Predictions of a model fitted to DFT for known or invented materials (not calculations).

ML-DFT-r2SCAN run on SiNi2Pt [P2/m, no. 10] finished: formation enthalpy = -0.45 eV/atom
ML-r2SCAN+rVV10 run on AgCuS (110) (Cmcm)/Ca4Sb2O (001) (I4/mmm) stack (remark: this method failed a lab check) finished: work of separation per unit area = 0.99 J/m^2